| formula | symmetry | theory | cell volume per atom [A^3/atom] |
|---|---|---|---|
| tetragonal Si5Cu3Be6 | P4/mmm | ML-DFT-PBEsol | 11.6 |
| trigonal KNa2Ag6Os3Cl24 | P-3m1 | ML-r2SCAN+rVV10 | 24.6 |
| C2H4O2 | Pna21 | ML-r2SCAN+rVV10 | 8.42 |
| trigonal SrLaCoRuO6 | P31c | ML-r2SCAN+U | 12.2 |
| cubic calcium indium titanium oxide (Ca3In2Ti3O12) | Ia-3d | ML-DFT-HSE06 | 13.2 |
| Ca2HgSe3 | C2/c | ML-r2SCAN+rVV10 | 26.0 |
| tetragonal osmium indium hydride (Os4In3H2) | I4/mmm | ML-DFT-PBEsol | 13.9 |
| orthorhombic Sc-Ga-Sn compound ScGaSn | Pnma | ML-r2SCAN+rVV10 | 21.0 |
| Ti5TaBe8 | Pmmm | ML-DFT-r2SCAN | 11.6 |
| triclinic La4YHf2ScN8 | P1 | ML-DFT-r2SCAN | 15.1 |
| monoclinic Ca3LaCr2Hf2O12 | Pm | ML-r2SCAN+U | 12.0 |
| Ra2AsI | R-3m | ML-r2SCAN+rVV10 | 44.7 |